Surrogate-model predictions

1. Sc2C(01-11) on Lu2Si2O7(110): ML-r2SCAN+rVV10 (remark: this method failed a lab check: work of separation) work of separation 1.32 J/m²
2. V(100) on NaMgAs(001): ML-r2SCAN+rVV10 (remark: this method failed a lab check: work of separation) work of separation 0.79 J/m²
3. Ir2Si(010) on ZnGa2S4(100): ML-r2SCAN+rVV10 (remark: this method failed a lab check: work of separation) work of separation 1.37 J/m²
4. CuAu3(110) on Rh(110): ML-r2SCAN+rVV10 work of separation 3.6 J/m²
5. FePt(101) on TlBiS2(0001): ML-r2SCAN+rVV10 (remark: this method failed a lab check: work of separation) work of separation 0.69 J/m²
6. Nb3Si2(100) on Os(0001): ML-r2SCAN+rVV10 work of separation 4.55 J/m²
7. β-Co(100) on Hf2Si(001): ML-r2SCAN+rVV10 work of separation 4.31 J/m²
8. ZrGe2(010) on Zr(0001): ML-r2SCAN+rVV10 work of separation 4.33 J/m²
9. Sr(10-10) on Ir(111): ML-r2SCAN+rVV10 work of separation 3.01 J/m²
10. MgTa2O6(100) on cubic GaN(110): ML-r2SCAN+rVV10 work of separation 3.29 J/m²
11. NbIr3(100) on ScAs(100): ML-r2SCAN+rVV10 work of separation 3.81 J/m²
12. Ni3P(110) on KCl(110): ML-r2SCAN+rVV10 (remark: this method failed a lab check: work of separation) work of separation 0.54 J/m²
13. CaI2(0001) on AlInP2(100) [zincblende (110)]: ML-r2SCAN+rVV10 work of separation 0.21 J/m²
14. P4/nmm TaMoN(001) on Pnma BaCO3(001): ML-r2SCAN+rVV10 (remark: this method failed a lab check: work of separation) work of separation 0.79 J/m²
15. YGe(001) on LaOCl(001): ML-r2SCAN+rVV10 (remark: this method failed a lab check: work of separation) work of separation 0.64 J/m²
16. MoGe2(101) on KI(100): ML-r2SCAN+rVV10 (remark: this method failed a lab check: work of separation) work of separation 0.56 J/m²